Calculated results with some random noise added

1. polar orthorhombic hafnium oxide [Pca2₁, #29], C–La complex (CO–LaHf): approximate HSE complex binding energy (C_O⁻² + La_Hf⁻¹ ⇌ (C_O-La_Hf)⁻³, isolated defects minus complex) -0.5 eV
2. α-gallium nitride, Fe–O complex (FeGa–ON): approximate HSE complex binding energy (neutral pair from neutral constituents, isolated defects minus complex) 1.55 eV